Machine-learning estimates, not calculations

Within estimated hybrid DFT (HSE06), H_{i}–O_{Hf} in HZO (Pc) (ordered alloy) (remark: shallow levels aren't counted) is found to have a transition level above valence band (+1/-1) of 2.87 eV.